formula, symmetry, system, theory, result
B3C4Y4(111) slab, "P-1, triclinic", -, ML-RPBE, adsorption energy of H by RPBE -0.70 eV
Cu2MnSi(110) slab, "Fm-3m, cubic", -, ML-RPBE, adsorption energy of H by RPBE -0.26 eV
Co7Rh9(110) slab, "Pm-3m, cubic", -, ML-RPBE, adsorption energy of OH by RPBE -0.03 eV
Bi2GaSc6(20-21) slab, "P-62m, hexagonal", -, ML-r²SCAN, adsorption energy of OOH by r2SCAN 0.97 eV
Fe5MnSi4(130) slab, "P4/m, tetragonal", -, ML-RPBE, adsorption energy of N by RPBE -0.51 eV
BeMg2Se3(010) slab, "Cc, monoclinic", -, ML-RPBE, adsorption energy of CO by RPBE -0.44 eV
AlCrMg(100) slab, "Amm2, orthorhombic", -, ML-r²SCAN, adsorption energy of C by r2SCAN 2.23 eV
AuO4Re(110) slab, "Cmcm, orthorhombic", -, ML-r²SCAN, adsorption energy of H by r2SCAN 0.32 eV
GeNi2Zn(113) slab, "P4/mmm, tetragonal", -, ML-RPBE, adsorption energy of N by RPBE 0.82 eV
Al6Zn(201) slab, "Cmcm, orthorhombic", -, ML-RPBE, adsorption energy of H by RPBE 0.15 eV
Zr5Ti15Ga12Ge8, Cm, (010) surface, an ML model of the study of adsorption in HSE06+D4 (starting from r2SCAN+rVV10's structures), adsorption energy of O by HSE06+D4 -2.89 eV
Ir16NiRh(001) slab, "C2/m, monoclinic", -, ML-RPBE, adsorption energy of CO by RPBE -1.71 eV
NiMnFeS4, Imma, (100) surface, an ML model of the study of adsorption in HSE06 (starting from r2SCAN's structures), adsorption energy of CO by HSE06 -0.69 eV
Pb16Pd13Sn3(113) slab, "P2/m, monoclinic", -, ML-RPBE, adsorption energy of O by RPBE 1.06 eV
V4Ge2C3, P63/mmc, (10-13) surface, an ML model of the study of adsorption in HSE06+D4 (starting from r2SCAN's structures), adsorption energy of O by HSE06+D4 -0.92 eV
Ir7Mg(111) slab, "Fm-3m, cubic", -, an ML model of the study of adsorption in HSE06 (starting from r2SCAN's structures), adsorption energy of H by HSE06 -0.77 eV
Au4Cu3(017) slab, "Immm, orthorhombic", -, ML-RPBE, adsorption energy of OOH by RPBE 4.02 eV
ordered Zn0.5Mg0.5Se(010) slab, "Ibam, orthorhombic", -, an ML model of the study of adsorption in HSE06 (starting from r2SCAN's structures), adsorption energy of CO by HSE06 -0.27 eV
In3Mg2Sr(11-3) slab, "C2/m, monoclinic", -, ML-RPBE, adsorption energy of S by RPBE -1.57 eV
MgSiN2, R-3m, (01-12) surface, an ML model of the study of adsorption in HSE06 (starting from r2SCAN's structures), adsorption energy of H by HSE06 0.59 eV
Ge2NiO6Zn(31-1) slab, "C2/c, monoclinic", -, an ML model of the study of adsorption in HSE06 (starting from r2SCAN+rVV10's structures), adsorption energy of S by HSE06 1.01 eV
BaO4PbPt3Se4(100) slab, "C2/m, monoclinic", -, an ML model of the study of adsorption in HSE06+D4 (starting from r2SCAN's structures), adsorption energy of H by HSE06+D4 0.04 eV
Ta2Hf3Nb2C4, R-3m, (0001) surface, an ML model of the study of adsorption in HSE06+D4 (starting from r2SCAN's structures), adsorption energy of H by HSE06+D4 -1.62 eV
Cu14Ge3HfRe(012) slab, "Pnma, orthorhombic", -, ML-RPBE, adsorption energy of N by RPBE -0.49 eV